ML-DFT (r2SCAN) predicts that a MgCu₂/zinc telluride (001) Schottky junction has an interface energy of 0.30 J/m².
ML-DFT (r2SCAN) gives a RhSb/β-Ga₂O₃(001) Schottky junction an interface energy of 1.65 J/m².
ML-DFT (r2SCAN) gives ReB2 on O-terminated diamond(001) an interface energy of -0.83 J/m².
ML-DFT (r2SCAN) predicts that an yttrium arsenide/AlGaN₂(0001) Schottky junction has an interface energy of 1.37 J/m².
ML-DFT (r2SCAN) gives a BePd/zinc oxide (101̄0) Schottky junction an interface energy of -0.85 J/m².
ML-DFT (r2SCAN) predicts that Lu5Si3 on diamond(110) has an interface energy of 3.73 J/m².
ML-DFT (r2SCAN) predicts that a titanium monosulfide/4H-SiC(0001) Schottky junction has an interface energy of 1.65 J/m².
ML-DFT (r2SCAN) predicts that an ErPt₂/gallium nitride (0001) Schottky junction has an interface energy of 1.06 J/m².